Q: What does ML-r2SCAN give for the C₇H₃NO₄Zn(110) surface [Pna2₁] (from the bulk band edges)?
A: The ionization potential (IP) is 7.00 eV.

Task: estimate the ML-r2SCAN+rVV10 with HSE06 band edges result for the SrBi₂O₄ (100) [C2/m]/SrTiO₃ (100) [Pm3̄m] interface, coincidence cell 2.
Answer: VBM of SrBi₂O₄ relative to SrTiO₃ 0.52 eV

Q: What does ML-HSE06 on a learned potential's paths give for Ca diffusion via vacancies in Ti₄CaO₉ [P4/n] (ion charge: 2, path: the easiest)?
A: The diffusion barrier is 3.37 eV.

Q: What does ML-r2SCAN give for Ta₂LiF₁₁ [Ibam]?
A: The hole effective mass mp* is 17.0 m₀.

Task: estimate the ML-r2SCAN result for CuSb [P6₃/mmc].
Answer: plasma energy 7.87 eV

Task: estimate the ML-r2SCAN+rVV10 result for In₂Sr₅As₆ [Pbam].
Answer: electron effective mass 0.261 m₀

Q: What does ML-r2SCAN+rVV10 with HSE06 band edges give for a ZrW₂ (111) [Fd3̄m] contact to ZnSnF₆ (011̄2) [R3̄] (remark: this method failed a lab check)?
A: The electron barrier height is 0.25 eV.

Task: estimate the ML-r2SCAN+rVV10 result for the SnMnP(001) surface [C2].
Answer: surface energy per unit area 0.75 J/m^2

Q: What does ML-r2SCAN+rVV10 give for BiYTe3 [R3m]?
A: The electron effective mass is 0.63 m₀.

Task: estimate the ML-r2SCAN+rVV10 result for Hg₂Fr₂RbBr₇ [Imm2].
Answer: electron effective mass 0.31 m₀

Task: estimate the ML-r2SCAN result for the (103) surface of Hf2ZrN [Immm].
Answer: H adsorption energy (r2SCAN) -1.02 eV

Q: What does ML-r2SCAN+rVV10 give for the In₄SbS₈(311̄) surface [Cm]?
A: The workfunction is 5.77 eV.